Surrogate-model predictions

zinc-blende GaAs, complex of Ge replacing a Ga atom and a W_Ga substitution; ML-predicted HSE06; binding energy (attraction positive) for Ge_Ga(+1) + W_Ga(+2) → Ge_Ga–W_Ga(+3): -0.55 eV
rutile SnO2, nearest-neighbor pair of Ta on the Sn site and substitutional Mg on the Sn sublattice; ML-estimated HSE06; charge-neutral pair binding energy: 2.85 eV
β-Si3N4 in P63/m, B on the Si sublattice as a nearest neighbour of the Y_Si substitutional defect; estimated HSE06 (remark: shallow levels aren't counted); +1/0 ionization level above the VBM: 0.16 eV
bulk 2H-MoS2, Ag_Mo-N_i complex; ML-estimated HSE06; association energy for Ag_Mo(-1) + N_i(+1) → Ag_Mo–N_i(0): 1.13 eV